- Rb2Gd2SeSO2 (space group R3m): ML-r2SCAN+rVV10 electron effective mass 0.80 electron masses
- RbHfAsSe (space group P4/nmm), neutral missing As atom, As-rich: ML-r2SCAN formation energy 3.22 eV
- ScGa3 on top of SiGe(110): ML-r2SCAN with HSE06 band edges (remark: this method failed a lab check) electron barrier 0.60 eV
- KFeSi4O10 (space group P2_12_12): ML-r2SCAN+U (remark: without LO-TO splitting) highest zone-center phonon 1219 cm⁻¹
- YPt2 on top of AlGaAs2(110): ML-r2SCAN with HSE06 band edges (remark: this method failed a lab check) electron barrier 0.84 eV
- Ba3RhPd2 (space group Pnma): ML-r2SCAN plasma frequency 1.72 eV
- MnSn3S6 (space group P2_1/m): ML-r2SCAN bulk modulus 37.0 GPa
- bilayer V2NiSe4: ML-r2SCAN+rVV10 (remark: this method failed a lab check) work of separation 0.375 J/m²
- Na2Zn(AsO4)(OH) (space group P2_1/c), (100) facet: ML-r2SCAN ionization energy 6.27 eV
- rhombohedral barium titanate (11-20)/ruthenium ditelluride (100) interface: ML-r2SCAN+rVV10 with HSE06 band edges valence offset (film less substrate) -1.97 eV
- ordered Sr0.5Ca0.5MnSeS (space group P3m1): ML-r2SCAN+rVV10 mean linear thermal expansion at 300 K 9.5 ppm/K
- LuCo2 (space group Fd-3m): ML-r2SCAN, quasi-harmonic to first order mean linear thermal expansion at 300 K by r2SCAN 15.2 10⁻⁶/K
- Sr3Si26S10 (space group P1), substitutional Al on the S site, in the growth that favours it most: ML-r2SCAN with HSE06 band edges (remark: further charges may be stable) formation energy with Fermi level in mid gap 2.41 eV
- nickel disilicide on top of β-Ga2O3(001): ML-r2SCAN interface energy 0.82 J/m²
- amorphous Si37Mg34Ta21Y8 oxide: ML-HSE06 (remark: a learned potential made the glass) predicted gap with tail states 5.25 eV
- NaInSe2(10-14)/gold(111), lattice match 2: ML-r2SCAN+rVV10 (remark: this method failed a lab check) work of separation 0.95 J/m²